Estimates, from a fitted model

# ML-estimated Debye temperature Θ_D [K]; ML-estimated bulk modulus [gigapascals]; ML-estimated total thermal conductivity [W/(m K)]; ML-estimated atomic volume [Å³ per atom]
CrGa2B2 is 591 156 10.7 11.24
LuGa4Y2 is 304 77 11.8 21.7
Tb2Tl4S11 is 183 31.7 0.91 24.6
Ge2Rh is 340 151 15.2 15.90
V0.2Ta0.8 (space group Im-3m) is 256 182 37.3 17.30
Hf0.85Ta0.15 is 202 108 17.8 21.7
K0.94Na0.06NiF3 is 473 81 4.56 13.00
YbSbSSeO is 219 66 1.11 20.8
AsFe6Sn6 is 319 105 5.9 16.94
HfIr2 is 290 272 11.6 16.33
IrSi2 is 307 203 44.0 15.04
LaCu0.388Ag0.582Sb2 is 245 71 19.1 25.8
TiGe2Mo2 (space group No. 139) is 464 185 7.8 15.38
TmGa4Ni is 306 96 27.3 16.71
MgPt2Bi4 (space group No. 63) is 140 77 9.5 25.0
S0.7Mo0.3 (space group No. 136) is 306 50 24.6 18.65